nickel indium antimonide (NiInSb) (Pnma) was studied in ML-r2SCAN+rVV10, where its vibrational free energy (50 K) equals 23 meV/atom.
Within ML-r2SCAN meta-GGA, Zr2Rh intermetallic (I4/mmm) is found to have a vibrational free energy (50 K) of 26 meV/atom.
PbLu2F8 (C2/m) was studied in ML-r2SCAN meta-GGA, where its vibrational free energy (50 K) equals 44 meV/atom.
tantalum carbide (Ta2C) (P-31m) was studied in ML-r2SCAN meta-GGA, where its vibrational free energy (50 K) equals 58 meV/atom.
Within ML-r2SCAN meta-GGA, silver chromium hafnium sulfide (AgCrHfS4) (Imma) is found to have a vibrational free energy (50 K) of 38 meV/atom.
potassium gadolinium zinc selenide (KGdZnSe3) (Cmcm) was studied in ML-r2SCAN+rVV10, where its vibrational free energy (50 K) equals 22 meV/atom.
Within ML-r2SCAN+rVV10, copper mercury palladium chloride (Cu2Hg2PdCl8) (C2/m) is found to have a vibrational free energy (50 K) of 27 meV/atom.
Within ML-r2SCAN meta-GGA, GeBe2O3 (Fdd2) is found to have a vibrational free energy (50 K) of 94 meV/atom.
Within ML-r2SCAN+rVV10, AsPF6 (R-3) is found to have a vibrational free energy (50 K) of 64 meV/atom.
Within ML-r2SCAN+U, DyCrSO6 (P-31c) is found to have a vibrational free energy (50 K) of 86 meV/atom.
Sr4MgTe5 (C2/m) was studied in ML-r2SCAN+rVV10, where its vibrational free energy (50 K) equals 18 meV/atom.
magnesium manganese oxide (MgMn2O4) (I41/a) was studied in ML-r2SCAN+U, where its vibrational free energy (50 K) equals 73 meV/atom.
Within ML-r2SCAN meta-GGA, YZnPtC3N7 (Cm) is found to have a vibrational free energy (50 K) of 103 meV/atom.
Within ML-r2SCAN meta-GGA, BMo2O5 (Pbca) is found to have a vibrational free energy (50 K) of 90 meV/atom.
Within ML-r2SCAN+rVV10, silver bismuth selenide (Ag5BiSe4) (Immm) is found to have a vibrational free energy (50 K) of 14 meV/atom.
Within ML-r2SCAN meta-GGA, LaVO4 (I-4) is found to have a vibrational free energy (50 K) of 68 meV/atom.